Task: estimate the ML-r²SCAN+rVV10 with HSE06 band edges result for cubic Sc3InN(111) on top of orthorhombic InS(010), fit 2 (remark: this method failed a lab check).
Answer: electron barrier 0.7 eV

Task: estimate the ML-hybrid DFT (HSE06) result for Mg0.49Ta0.41La0.1O1.232N0.289 glass (remark: a learned potential made the glass).
Answer: estimated gap with tail states 4.0 eV

Q: What does ML-DFT (r2SCAN) give for a neutral oxygen-site vacancy (V(O)) in O5SiTe (space group I-4, #82) (O-rich conditions)?
A: The formation energy is 2.0 eV.

Task: estimate the ML-hybrid DFT (HSE06) result for Li4SiGe3WO13 (space group P21/m).
Answer: estimated band gap 4.9 eV

Task: estimate the ML-DFT (r2SCAN) result for HfNaO4Sc (space group Iba2, #45).
Answer: shear modulus 62 GPa

Q: What does ML-r²SCAN+rVV10 give for Co5NiTi4 (space group P4/mmm, #123)?
A: The shear modulus is 89 GPa.

Task: estimate the ML-hybrid DFT (HSE06) result for a sodium substitutional on barium (Na(Ba)) in Ba2MoO5 (space group P1, #1) (remark: further charges may be stable).
Answer: transition level above valence band (0/-1) 1.1 eV

Q: What does ML-r²SCAN+rVV10 give for Cl4GaK (space group R3c, #161)?
A: The electron effective mass is 0.6 m_e.

Task: estimate the ML-r²SCAN+U result for BaHfMnBeO6 (space group Fm-3m).
Answer: hole mass 2.1 m_e

Q: What does ML-DFT (r2SCAN) give for the amorphous SiO2/HfO2 interface modified by an oxide layer of 50 at.% Ho and 50 at.% Ti on a cation basis (remark: a learned potential made the glass; this method failed a lab check; the HfO2 is largely crystalline)?
A: The threshold shift is -0.17 V.

Task: estimate the ML-r²SCAN+U result for InLaMn4O13Zr (space group P2, #3).
Answer: hole mass 5 m_e

Task: estimate the ML-DFT (r2SCAN) result for crystalline HfZrN2 in contact with a-ZrO2 (remark: a learned potential made the glass; this method failed a lab check).
Answer: effective work function 3.6 eV

Q: What does ML-r²SCAN with HSE06 band edges give for a Nb3Te contact to Si(110) (remark: this method failed a lab check)?
A: The electron barrier is 0.4 eV.

Q: What does ML-DFT (r2SCAN) give for HfO5Y2 (space group Cmcm, #63)?
A: The electronic permittivity is 3.6.

Q: What does ML-DFT (r2SCAN) give for a (101)-oriented As2BaMg2 surface (space group I4/mmm, #139) (from the bulk band edges)?
A: The ionization potential is 4.0 eV.

Task: estimate the ML-r²SCAN with HSE06 band edges result for a ScSn2 contact to CdZnTe2(001) (remark: this method failed a lab check).
Answer: electron barrier 0.3 eV

Task: estimate the ML-DFT (r2SCAN) result for Ge4N4Sc3 (space group R3m, #160).
Answer: bulk modulus 124 GPa

Q: What does ML-r²SCAN with HSE06 band edges give for VNi2Ga on c-BN(110) (remark: this method failed a lab check)?
A: The electron barrier is 2.9 eV.

Task: estimate the ML-DFT (r2SCAN) result for a (010)-oriented Ir2O6Ti surface (space group Cmmm, #65).
Answer: adsorption energy of O by r2SCAN 2.5 eV

Q: What does ML-r²SCAN+rVV10 with HSE06 band edges give for fcc Rh(100) on top of cubic CrN(100) (remark: this method failed a lab check)?
A: The electron barrier is 0.4 eV.

Task: estimate the ML-r²SCAN+rVV10 result for BaCaBeSe3 (space group Cmcm).
Answer: formation energy -1.9 eV/atom

Task: estimate the ML-r²SCAN+rVV10 with HSE06 band edges result for R-3m AgScO2(01-12) on I41/amd YVO4(100).
Answer: valence offset (film less substrate) 2.0 eV

Q: What does ML-r²SCAN with HSE06 band edges give for an ErAu2 contact to SiGe(001) (remark: this method failed a lab check; 4f levels left out)?
A: The electron barrier is 0.4 eV.

Task: estimate the ML-DFT (r2SCAN) result for Nb in Ni at 850 K.
Answer: free energy of segregation to grain boundaries -0.6 eV

Q: What does ML-r²SCAN with hybrid band edges give for 1L-WS2 with an a-DyTaO4 overlayer (remark: a learned potential made the glass; this method failed a lab check; 4f levels left out)?
A: The electron barrier is 1.8 eV.

Task: estimate the ML-DFT (r2SCAN) result for the (100) surface of Zr4Ge3Si (space group P21/m).
Answer: adsorption energy of H by r2SCAN -0.3 eV

Task: estimate the ML-r²SCAN+U and HSE06 result for CaNiO3 (space group P63mc).
Answer: static dielectric constant 15

Q: What does ML-r²SCANh give for GeO8S2 (space group Cmce, #64) (remark: without LO-TO splitting)?
A: The highest zone-center phonon is 1401 cm-1.

Task: estimate the ML-DFT (r2SCAN) result for a (10-11)-oriented AlB4Fe surface (space group P6/mmm, #191).
Answer: surface energy 1.8 J/m2

Q: What does ML-r²SCAN and r²SCAN+rVV10 give for Cs2Li3GaS4 (space group Ibam)?
A: The static dielectric constant is 8.

Task: estimate the ML-DFT (r2SCAN) result for GeLaP3 (space group Fd-3m, #227).
Answer: shear modulus 26 GPa

Task: estimate the ML-r²SCAN+rVV10 result for the (116) surface of AgGa2AsTe2 (space group I-4m2) (from the bulk band edges).
Answer: ionization potential 4.9 eV